Estimates, from a fitted model

# ML-estimated Debye temperature [kelvin]; ML-estimated thermal conductivity [W m⁻¹ K⁻¹]; ML-estimated formation energy [eV atom⁻¹]
CuO₆Pb₂W: 250, 1.74, -1.59
Al₂Co₂EuGa₆P₁₀: 389, 3.92, -0.62
Ga₂NdRu₃: 306, 13.6, -0.42
BaRu2P2: 322, 18.8, -0.98
As₄Ni₄O₂Y₃: 308, 3.48, -1.48
NdNiPb: 215, 7.8, -0.53
In3ClO4: 334, 5.6, -1.81
Cu₂NdSn₂: 267, 30.6, -0.49
OsRuY: 268, 13.2, -0.27
MoTe1.57Se0.43 (P21/m): 179, 7.4, -0.38
NaSi₃: 442, 6.6, -0.02
O₅RbSeV (P2₁/c): 281, 1.35, -1.87
AlCu₂Nb (Fm3̄m): 320, 28.5, -0.22
Co₂P₃Ta: 519, 8.6, -0.71
La2Co2In: 212, 2.67, -0.27
La3Co6.4PrP8Ni1.6 (I4/mmm): 397, 10.3, -1.01
La₄ORh₄: 189, 6.7, -1.18
Bi₁₂Er₄Ni: 153, 11.1, -0.44
CuIr₂Te₃.₈S₀.₂: 159, 3.04, -0.27
Sr₂MnW₀.₃₁Te₀.₆₉O₆: 415, 2.14, -2.53
AgCaSn: 245, 25.6, -0.50
Zr₅Si₁.₉₈Ru₁.₀₂: 351, 8.8, -0.79
SrAl₀.₃₄Ga₀.₆₆Ge: 275, 11.1, -0.55
CsK₂Cu₀.₇₇Au₀.₂₃O₂ (Pnma): 195, 0.76, -1.26
B₃Ir₇: 295, 14.3, -0.17
Ru2RhGa: 384, 29.1, -0.25
Sr₂CuTe₀.₀₈W₀.₉₂O₆: 362, 2.48, -2.50
Cu₀.₀₃TaS₁.₉₅Se₀.₀₅: 245, 6.5, -1.17
CoH₃N₈NaO₂Zr₅: 494, 3.12, -1.52
Ge₃Zr (I4/mmm): 407, 27.7, -0.52
C₂CoNb: 654, 21.5, -0.27
EuSn₂: 192, 11.2, -0.66